# Neural-network predictions for materials that may not exist

We ran ML-DFT (r2SCAN) on a Ni₃Hf gate electrode on hafnium oxide, with 7 interfacial O atoms per nm² (remark: a learned potential made the glass; this method failed a lab check) and found that its effective work function (EWF) is 4.4 eV.

We ran ML-DFT (r2SCAN) on a crystalline Co₃TcN₄ gate electrode on zirconia (remark: a learned potential made the glass; this method failed a lab check) and found that its effective work function (EWF) is 4.2 eV.

We ran ML-DFT (r2SCAN) on BaSn on amorphous ZrO2 (remark: a learned potential made the glass; this method failed a lab check) and found that its effective work function (EWF) is 3.5 eV.

We ran ML-DFT (r2SCAN) on a Pt₃V gate electrode on silica (remark: a learned potential made the glass; this method failed a lab check) and found that its effective work function (EWF) is 4.9 eV.

When crystalline MoAlC2 on amorphous Al2O3 is calculated with ML-DFT (r2SCAN) (remark: a learned potential made the glass; this method failed a lab check), the effective work function (EWF) is 3.8 eV.

We ran ML-DFT (r2SCAN) on a Fe₃Mo gate electrode on hafnium oxide, with 7 interfacial O atoms per nm² (remark: a learned potential made the glass; this method failed a lab check) and found that its effective work function (EWF) is 4.8 eV.

We ran ML-DFT (r2SCAN) on Co3Zr on amorphous HfSiO4 with 7 O/nm² between them (remark: a learned potential made the glass; this method failed a lab check) and found that its effective work function (EWF) is 4.5 eV.

When a crystalline Ni₃AuN₄ gate electrode on alumina, with 2 interfacial O atoms per nm² is calculated with ML-DFT (r2SCAN) (remark: a learned potential made the glass; this method failed a lab check), the effective work function (EWF) is 4.8 eV.

When a crystalline Ag₃WN₄ gate electrode on hafnium oxide is calculated with ML-DFT (r2SCAN) (remark: a learned potential made the glass; this method failed a lab check), the effective work function (EWF) is 4.3 eV.

We ran ML-DFT (r2SCAN) on a Mo₃La gate electrode on silica (remark: a learned potential made the glass; this method failed a lab check) and found that its effective work function (EWF) is 3.2 eV.

We ran ML-DFT (r2SCAN) on a Sr₃Sn gate electrode on hafnium oxide (remark: a learned potential made the glass; this method failed a lab check) and found that its effective work function (EWF) is 3.2 eV.

We ran ML-DFT (r2SCAN) on a Ta₃Ca gate electrode on zirconia (remark: a learned potential made the glass; this method failed a lab check) and found that its effective work function (EWF) is 3.5 eV.

We ran ML-DFT (r2SCAN) on Lu3Pd on amorphous SiO2 (remark: a learned potential made the glass; this method failed a lab check) and found that its effective work function (EWF) is 3.3 eV.

We ran ML-DFT (r2SCAN) on an InTc gate electrode on zirconia (remark: a learned potential made the glass; this method failed a lab check) and found that its effective work function (EWF) is 4.0 eV.

We ran ML-DFT (r2SCAN) on a Re₃La gate electrode on alumina, with 4.5 interfacial O atoms per nm² (remark: a learned potential made the glass; this method failed a lab check) and found that its effective work function (EWF) is 3.4 eV.

We ran ML-DFT (r2SCAN) on a crystalline Mo₃Tc gate electrode on zirconia (remark: a learned potential made the glass; this method failed a lab check) and found that its effective work function (EWF) is 4.0 eV.

We ran ML-DFT (r2SCAN) on a Pt₃Ir gate electrode on hafnium oxide (remark: a learned potential made the glass; this method failed a lab check) and found that its effective work function (EWF) is 5.1 eV.

When a crystalline VWN₂ gate electrode on alumina, with 2 interfacial O atoms per nm² is calculated with ML-DFT (r2SCAN) (remark: a learned potential made the glass; this method failed a lab check), the effective work function (EWF) is 4.3 eV.

We ran ML-DFT (r2SCAN) on a NbTi gate electrode on silica (remark: a learned potential made the glass; this method failed a lab check) and found that its effective work function (EWF) is 3.9 eV.

We ran ML-DFT (r2SCAN) on a ruthenium monosilicide gate electrode on alumina (remark: a learned potential made the glass; this method failed a lab check) and found that its effective work function (EWF) is 4.3 eV.

We ran ML-DFT (r2SCAN) on a crystalline V₃NbC₄ gate electrode on zirconia, with 7 interfacial O atoms per nm² (remark: a learned potential made the glass; this method failed a lab check) and found that its effective work function (EWF) is 4.1 eV.

We ran ML-DFT (r2SCAN) on an Os₃Cr gate electrode on hafnium silicate (remark: a learned potential made the glass; this method failed a lab check) and found that its effective work function (EWF) is 4.6 eV.

We ran ML-DFT (r2SCAN) on largely disordered Al3Cd on amorphous HfO2 with 7 O/nm² between them (remark: a learned potential made the glass; this method failed a lab check) and found that its effective work function (EWF) is 3.5 eV.

When an AgW gate electrode on silica is calculated with ML-DFT (r2SCAN) (remark: a learned potential made the glass; this method failed a lab check), the effective work function (EWF) is 3.9 eV.